{"compound": "NdNb2O6F", "space_group": "Imma", "method": "ML-r²SCAN+rVV10", "remark": "without LO-TO splitting", "highest Γ-point phonon frequency [1/cm]": 905}